{"formula": "Lu3RhO6", "sg": "R-3", "case": "Ca on Lu's site", "xc": "an ML model of the study of a defect (r²SCAN+rVV10, against HSE06's band edges, with one trapped carrier's self-interaction removed)", "remark": "further charges may be stable", "mid-gap defect formation energy in the most favourable chemical-potential limit [eV]": -0.4}
{"formula": "Pu2PTe", "sg": "R-3m, #166", "case": "(10-14) facet", "xc": "ML-r2SCAN", "E_vac − E_F [eV]": 3.3}
{"formula": "Ca4Hf3TiO12", "sg": "P4/mmm, #123", "case": "(001) facet", "xc": "ML-r2SCAN", "surface energy σ [J/m^2]": 1.2}
{"formula": "Sr9Bi2Te6", "sg": "P-4m2, #115", "xc": "ML-DD-r²SCANH with spin-orbit coupling", "estimated VBM–CBM gap [eV]": 1.5}
{"formula": "TiFe/Si(111) stack", "xc": "ML-r²SCAN with HSE06 band edges", "remark": "this method failed a lab check", "Schottky barrier Φ_n [eV]": 0.3}
{"formula": "amorphous Zn66Ga23Ge11 oxide", "xc": "ML-r2SCAN", "remark": "a learned potential made the glass", "static k value": 12}
{"formula": "orthorhombic MoO3(100)/tetragonal FeNi(001)", "xc": "ML-r²SCAN+rVV10", "remark": "this method failed a lab check", "W_sep [J/m^2]": 2.4}
{"formula": "V(110) contact to 1L α-In2Se3 (tetrahedral In down)", "xc": "ML-r²SCAN+rVV10 with HSE06 band edges", "remark": "this method failed a lab check", "Schottky barrier Φ_n [eV]": 0.5}
{"formula": "Mg2S2Cl3", "sg": "P-1, #2", "xc": "ML-r²SCANh", "E_form [eV per atom]": -1.6}
{"formula": "Ta2VTe2In4", "sg": "R3m, #160", "xc": "ML-r²SCAN+rVV10", "E_form [eV per atom]": -0.1}
{"formula": "MgIn3GaAs6", "sg": "Cmm2, #35", "case": "In self-interstitial (In_i)", "xc": "ML-r²SCAN with HSE06 band edges", "remark": "further charges may be stable", "donor level (0/+1) above E_v [eV]": 0.8}
{"formula": "Y2WO6", "sg": "Pca2_1, #29", "case": "Y/W site exchange, charge: 0", "xc": "ML-r2SCAN", "energy required to interchange two atoms on nearby lattice sites [eV]": 2.8}
{"formula": "Hf2ZnN", "sg": "P6_3/mmc, #194", "case": "neutral vacant N site (Va_N), N-rich regime", "xc": "ML-r2SCAN", "ΔE_f [eV]": 4.6}
{"formula": "Sr3SbN", "sg": "Pm-3m, #221", "case": "Cu at an interstitial site (Cu_i)", "xc": "an ML model of the study of a defect (r²SCAN, against HSE06's band edges)", "remark": "further charges may be stable", "mid-gap defect formation energy in the most favourable chemical-potential limit [eV]": 1.5}
{"formula": "Ba2SrSi3Pt9", "sg": "P6_3mc, #186", "xc": "ML-r2SCAN", "E_form [eV per atom]": -0.9}
{"formula": "K3TaO4", "sg": "Pc, #7", "case": "T = 300 K", "xc": "ML-r²SCAN+U", "κ_L (isotopically pure) [W/(m K)]": 0.9}
{"formula": "La6Y4Se15", "sg": "P2_1/m, #11", "case": "(10-1) facet, from the bulk band edges", "xc": "ML-r²SCAN+rVV10", "valence band maximum below the vacuum level [eV]": 4.8}
{"formula": "Ti3TaC4", "sg": "Cmmm, #65", "case": "(201) facet", "xc": "ML-r2SCAN", "surface energy σ [J/m^2]": 1.7}
{"formula": "CaSe", "sg": "Aem2", "xc": "ML-r²SCAN+rVV10", "remark": "without LO-TO splitting", "maximum zone-center phonon frequency (no LO-TO splitting) [1/cm]": 200}
{"formula": "YSF", "sg": "P2_1/m, #11", "case": "S-on-F antisite defect (S_F), under the most favorable growth conditions for the defect", "xc": "ML-r²SCAN with HSE06 band edges", "remark": "further charges may be stable", "ΔH_f (E_F = E_VBM + E_g/2) [eV]": 1.4}
{"formula": "junction between β-(Al0.625Ga0.375)2O3 and β-(Al0.75Ga0.25)2O3 grown on β-AlGaO3(001)", "xc": "an ML model of a dielectric-dependent hybrid+SOC", "remark": "this method failed a lab check", "VBO (β-Al1.25Ga0.75O3 − β-Al1.5Ga0.5O3) [eV]": 0.1}
{"formula": "K2HgH4", "sg": "R-3, #148", "xc": "ML-r2SCAN", "bulk modulus B_0 [GPa]": 14}
{"formula": "Ti3Sb on InGaAs2(110)", "xc": "ML-r2SCAN", "γ_int [J/m^2]": -0.1}
{"formula": "Al4SnSe7", "sg": "Pc, #7", "case": "Cr dopant on an Al site (Cr_Al)", "xc": "ML-r²SCAN+rVV10 with HSE06 band edges", "remark": "further charges may be stable", "acceptor level (-1/0) above E_v [eV]": 1.6}